Surrogate-model predictions

Task: estimate the ML-estimated r2SCAN result for the interstitial Ag atom in charge state +1 in C (diamond-cubic).
Answer: diffusion barrier 0.73 eV

Task: estimate the ML-r2SCAN result for Fe(i) carrying total charge +1 in litharge-type SnO.
Answer: energy barrier for diffusion (excluding formation) 0.52 eV